Machine-learning estimates, not calculations

compound & method & remark & result \\
\hline
ZrB12(100) [Fm-3m] grown on NaBr(100) [Fm-3m] & ML-predicted r²SCAN+rVV10 & this method failed a lab check: work of separation & interface separation energy 0.43 J/m^2 \\
CoGe(110) [C2/m] grown on Zr(10-11) [P6_3/mmc] & ML-predicted r²SCAN+rVV10 & - & interface separation energy 4.53 J/m^2 \\
Be(0001)–YPO4(100) (zircon structure) interface & ML-predicted r²SCAN+rVV10 & this method failed a lab check: a work of adhesion's change between two substrates & work of interfacial separation per unit area 0.74 J/m^2 \\
Pmc21 AlGaN2(010) [wurtzite (10-10)] on I41/amd ThSiO4(110) & ML-predicted r²SCAN+rVV10 & - & interface separation energy 1.18 J/m^2 \\
Lu(10-11) [P6_3/mmc] grown on BeSe(110) [F-43m] & ML-predicted r²SCAN+rVV10 & this method failed a lab check: work of separation & interface separation energy 1.44 J/m^2 \\
NdCd(111) [Pm-3m] grown on Nb2AlC(0001) [P6_3/mmc] & ML-predicted r²SCAN+rVV10 & - & interface separation energy 3.22 J/m^2 \\
Nb5Ge3(110) [I4/mcm] grown on Ca2Ge(001) [Pnma] & ML-predicted r²SCAN+rVV10 & this method failed a lab check: work of separation & interface separation energy 1.82 J/m^2 \\
BeO(11-20) [P6_3mc] grown on BaSe3(100) [P-42_1m] & ML-predicted r²SCAN+rVV10 & - & interface separation energy 0.31 J/m^2 \\